ML-HSE06 + spin-orbit coupling predicts that the GaP0.0625As0.9375/MgSe0.1875S0.8125 interface, (001) orientation, at the in-plane lattice constant of InP (remark: this method failed a lab check) has a VBM of GaAs0.9375P0.0625 relative to MgS0.8125Se0.1875 of 2.2 eV.